Predictions of a model fitted to DFT for possibly hypothetical materials:

We ran ML-DFT-r2SCAN on orthorhombic TbGd7W7O33 (#19) and found that its mean lattice thermal conductivity with one isotope of each element at 300 K by the Boltzmann equation in r2SCAN is 2.0 W/(m K).

When triclinic LiYZrScAgO6 (#2) is calculated with ML-DFT-r2SCAN, the mean lattice thermal conductivity with one isotope of each element at 300 K by the Boltzmann equation in r2SCAN is 2.5 W/(m K).

We ran ML-r2SCAN+rVV10 on monoclinic ZnBe4Se5 (#5) (temperature: 300 K) and found that its isotopically pure lattice thermal conductivity is 29 W/(m K).

We ran ML-DFT-r2SCAN on triclinic Er2Te5O13 (#2) and found that its mean lattice thermal conductivity with one isotope of each element at 300 K by the Boltzmann equation in r2SCAN is 1.8 W/(m K).

When rhombohedral Sc3SbS6 (#148) (temperature: 300 K) is calculated with ML-DFT-r2SCAN, the isotopically pure lattice thermal conductivity is 2.3 W/(m K).

When Ca16TaNb7N24 (Immm) (at 300 K) is calculated with ML-DFT-r2SCAN, the isotopically pure lattice thermal conductivity is 5 W/(m K).

We ran ML-DFT-r2SCAN on orthorhombic Ga3BS6 (#36) (temperature: 300 K) and found that its isotopically pure lattice thermal conductivity is 5 W/(m K).

We ran ML-r2SCAN+rVV10 on orthorhombic MgZn2S3 (#44) (temperature: 300) and found that its mean lattice thermal conductivity with one isotope of each element at 300 K by the Boltzmann equation in r2SCAN is 19 W/(m K).

When orthorhombic tin(IV) pyrophosphate (SnP2O7) (#19) (temperature: 300 K) is calculated with ML-r2SCAN+U, the isotopically pure lattice thermal conductivity is 2.5 W/(m K).

We ran ML-DFT-r2SCAN on monoclinic Ra2Cd(BO3)2 (#12) (temperature: 300 K) and found that its isotopically pure lattice thermal conductivity is 2.1 W/(m K).

When monoclinic KIn2Ge3Au3S10 (#14) (temperature: 300) is calculated with ML-r2SCAN+rVV10, the mean lattice thermal conductivity with one isotope of each element at 300 K by the Boltzmann equation in r2SCAN is 0.5 W/(m K).

When Ag5AlS4 (P-421m) (at 300 K) is calculated with ML-r2SCAN+rVV10, the isotopically pure lattice thermal conductivity is 0.4 W/(m K).

When triclinic AgCuZnSiTe4 (#2) is calculated with ML-r2SCAN+rVV10, the mean lattice thermal conductivity with one isotope of each element at 300 K by the Boltzmann equation in r2SCAN is 1.8 W/(m K).

When Ga6As4O15 (P-1) (temperature: 300) is calculated with ML-DFT-r2SCAN, the mean lattice thermal conductivity with one isotope of each element at 300 K by the Boltzmann equation in r2SCAN is 4 W/(m K).

We ran ML-DFT-r2SCAN on Zn3CoSe4 (Pmc21) and found that its mean lattice thermal conductivity with one isotope of each element at 300 K by the Boltzmann equation in r2SCAN is 16 W/(m K).

When monoclinic Dy(NO3)3 (#14) (temperature: 300 K) is calculated with ML-DFT-r2SCAN, the isotopically pure lattice thermal conductivity is 1.0 W/(m K).